A fitted model's guesses for real and hypothetical materials (not simulated directly):

1. As6CrMg4O24P4 in P2_1/c, No. 14: ML-r²SCAN+U B_0 59 GPa
2. CuO6PdTe in C2/c, No. 15: ML-HSE06 formation energy from the elements -0.66 eV atom⁻¹
3. Dy4Ga4O9S3 in Pm, No. 6, Dy–Ga antisite pair, charge: 0: ML-r2SCAN ΔE for site exchange of a nearby atom pair 2.42 eV
4. trigonal SiO2(10-10)/InN(11-20) heterointerface: ML-r²SCAN+rVV10 with HSE06 band edges valence band offset ΔE_v (positive if lower in InN) -2.56 eV
5. YPtAl4 in Cmcm: ML-r2SCAN predicted band-gap energy 0.00 eV
6. CH2HgN5 in P2_1/c, No. 14: ML-r²SCAN+rVV10 formation energy from the elements 0.17 eV atom⁻¹
7. AuAl2(111) contact to 1L BiOI: ML-r²SCAN+rVV10 with HSE06 band edges (remark: this method failed a lab check) n-type Schottky barrier -0.55 eV
8. interface between CrCa and a-ZrO2: ML-r2SCAN (remark: a learned potential made the glass; this method failed a lab check) effective gate work function φ_m,eff 3.55 eV
9. Fm-3m Li2O(111) on Fd-3m Ge(111), fit 2: ML-r²SCAN+rVV10 with HSE06 band edges valence band offset ΔE_v (positive if lower in Ge) -2.07 eV
10. Sr0.5Pb0.5TiO3/BaSnO3 heterojunction, pseudomorphic on Ba0.5Ca0.5Zr0.5Hf0.5O3(001): an ML model of a dielectric-dependent hybrid + spin-orbit coupling (remark: this method failed a lab check) valence band offset ΔE_v (positive if lower in BaSnO3) 1.40 eV
11. (021)-oriented La8O24VY7 surface in P-1, No. 2: ML-r2SCAN ionisation energy 3.28 eV
12. (20-1)-oriented Ca2O6WZn surface in C2/m, No. 12: ML-r2SCAN ionisation energy 5.55 eV
13. Si0.9375Ge0.0625/Si0.3125Ge0.6875 on Si0.5Ge0.5(001): ML-HSE06 + spin-orbit coupling (remark: this method failed a lab check) valence band offset ΔE_v (positive if lower in Si0.3125Ge0.6875) -0.43 eV
14. CaCuF4 in Cmc2_1, No. 36, fluorine diffusing interstitially, ion charge: -1, path: the easiest: ML-r²SCAN+U on a learned potential's paths migration energy barrier 0.21 eV
15. ZrRu(100) deposited on K2Te(111): ML-r²SCAN+rVV10 with HSE06 band edges (remark: this method failed a lab check) n-type Schottky barrier 0.20 eV
16. I6Na2Ti in P4_2/mnm, No. 136, Na–Ti antisite pair, charge: 0: ML-r²SCAN+rVV10 ΔE for site exchange of a nearby atom pair 1.21 eV
17. Hf6Sc3TiN9 in P4332: ML-r2SCAN predicted band-gap energy 0.00 eV
18. (11-20)-oriented Ag3CrF6 surface in R-3, No. 148, from the bulk band edges: ML-HSE06 ionisation energy 7.12 eV
19. (11-1)-oriented Cd5O6Zn surface in C2/m, No. 12, from the bulk band edges: ML-r2SCAN ionisation energy 5.25 eV
20. HfTe2 contact to 1L ZrSe2: ML-r²SCAN+rVV10 with HSE06 band edges (remark: this method failed a lab check) n-type Schottky barrier 0.23 eV
21. O7ScSiSm2 in I4, No. 79: ML-r2SCAN electronic part of the relative permittivity (ε_el) 5.21
22. Pa2CuAu3 in P6/mmm, (20-21) surface: ML-r2SCAN WF 3.66 eV
23. Sn5Te4Se in C2/m: ML-r2SCAN formation energy from the elements -0.30 eV atom⁻¹
24. cubic CdSe(110)/BiO2(100) heterointerface: ML-r²SCAN+rVV10 with HSE06 band edges valence band offset ΔE_v (positive if lower in BiO2) 1.37 eV